Estimated by a model fitted to DFT

| formula | space group | system | functional | result |
|---|---|---|---|---|
| 4H-SiC | - | diffusing Ti interstitials with charge +1 | estimated r2SCAN | long-range migration barrier 3.03 eV |
| GeO2 | - | As(i), q = +5, rutile | surrogate HSE06 | migration energy 1.33 eV |
| ZnO | P63mc | Pd(i), q = +2, wurtzite | ML-r2SCAN | diffusion barrier 1.03 eV |
| bixbyite Sc2O3 | - | Ag interstitial [+2] | ML-predicted r2SCAN | migration barrier 1.52 eV |
| cuprite Cu2O | - | P_int carrying total charge -1 | surrogate r2SCAN | long-range migration barrier 0.64 eV |
| tetragonal zirconia | - | vanadium hopping between interstitial positions, q = +2 | ML-estimated DFT-HSE06 | migration barrier 2.16 eV |
| YOF | - | interstitial Pt atom [0], rhombohedral | estimated r2SCAN | long-range migration barrier 1.41 eV |
| GaN | P63mc | Ti interstitial [+4], wurtzite | ML-r2SCAN | hopping barrier for long-range diffusion 1.75 eV |
| InP | F-43m | Al_i carrying total charge +1, zinc-blende | surrogate r2SCAN | hopping barrier for long-range diffusion 1.26 eV |
| HfO2 | - | Ru(i) carrying total charge +2, polar orthorhombic | estimated HSE06 | rate-limiting migration barrier 3.26 eV |
| rhombohedral LiTaO3 | - | Ga_i^+3 | estimated HSE06 | hopping barrier for long-range diffusion 1.93 eV |
| bixbyite In2O3 | - | vacancy-assisted P on O sites (with V_O) carrying total charge +1 | ML-predicted r2SCAN | kinetic barrier to long-range diffusion 2.19 eV |